# Approximate values from a learned model for materials that may not exist (not simulated directly)

- triclinic ScPSe3Te [P-1, no. 2]: ML-HSE06 estimated band gap 1.39 eV
- orthorhombic TlPO3 [Pnma, no. 62], (121) surface, from the bulk band edges: ML-HSE06 ionization potential 7.39 eV
- monoclinic Pt2Zn [P2/m, no. 10]: ML-r2SCAN bulk modulus 221 GPa
- MgBa7O8 [Cm], at 300 K: ML-r2SCAN isotopically pure lattice thermal conductivity 1.48 W/(m K)
- NbN (100)/single-layer BiOI: ML-r2SCAN+rVV10 unrelaxed work of separation 0.69 J/m²
- orthorhombic Cs2SiP2 [Ibam, no. 72], (321) surface, from the bulk band edges: ML-r2SCAN ionization potential 2.11 eV
- cubic Cd2Pa2O7 [Fd-3m, no. 227], (110) surface, from the bulk band edges: ML-r2SCAN+rVV10 ionization potential 5.36 eV
- non-crystalline (SiO2)0.663(TiO2)0.301(Ta2O5)0.036: ML-r2SCAN (remark: a learned potential made the glass) formation energy -2.95 eV/atom
- NaAl4AgCl2O8 [P-1]: ML-r2SCAN electronic permittivity by r2SCAN 3.49
- non-crystalline (HfO2)0.705(Al2O3)0.156(GeO2)0.081(TiO2)0.058: ML-r2SCAN+rVV10 (remark: a learned potential made the glass) density 7.51 g/cm³
- Y5Si3/6H-SiC (000-1): ML-r2SCAN with HSE06 band edges (remark: this method failed a lab check) electron barrier 1.73 eV
- junction between InxGa1−xAs (x = 0.4375) and In0.375Al0.625As0.4375Sb0.5625 on a (001) Zn0.625Cd0.375Se substrate: ML-HSE06 with spin–orbit coupling (remark: this method failed a lab check) electron barrier from the first layer into the second 0.81 eV
- tetragonal Rb2MgNbH5ICl [I4mm, no. 107]: ML-HSE06 estimated band gap 1.57 eV
- β-Al0.5In0.25Ga1.25O3/β-Al1.25In0.5Ga0.25O3 on β-In0.25Ga1.75O3(010): an ML model of a dielectric-dependent hybrid with spin–orbit coupling (remark: this method failed a lab check) hole barrier from the first layer into the second 0.25 eV
- GePd2O4 [R-3c], O vacancy: ML-HSE06 (remark: further charges may be stable) transition level above valence band (+1/0) 0.48 eV
- tetragonal Sc4TaAl3 [I4/mcm, no. 140]: ML-r2SCAN estimated band gap 0.00 eV
- tetragonal LaCoBe [P4/nmm, no. 129]: ML-r2SCAN shear modulus 18.5 GPa
- orthorhombic ScCoZn2 [Pmm2, no. 25]: ML-r2SCAN shear modulus 44.3 GPa
- PbSnS2 [Pmc21], (110) surface: ML-r2SCAN+rVV10 ionization potential 4.80 eV
- monoclinic Y6AsPtS5 [C2, no. 5]: ML-r2SCAN, quasi-harmonic to first order mean linear thermal expansion at 300 K by r2SCAN 10.6 10⁻⁶/K
- monoclinic Bi [C2/m, no. 12], dilute solid solution of copper: ML-r2SCAN+rVV10 heat of solution from its element 1.14 eV
- NaSH [P21/m]: ML-r2SCAN+rVV10 (remark: without LO-TO splitting) highest zone-center phonon frequency 2726 cm⁻¹
- orthorhombic InSbS3 [Pnma, no. 62]: ML-r2SCAN and r2SCAN+rVV10 electronic permittivity 8.3
- WSi2 (110)/single-layer MoS2: ML-r2SCAN+rVV10 unrelaxed work of separation 0.95 J/m²